Estimated by a model fitted to DFT

ML-predicted HSE06 gives Ge migration by the interstitial mechanism in Al2O3 [C2/m] (θ-phase, charge -2) a migration barrier of 1.03 eV.
surrogate r²SCAN gives diffusion of interstitial iron in rutile germanium dioxide [#136] (charge state 0) a migration barrier of 0.38 eV.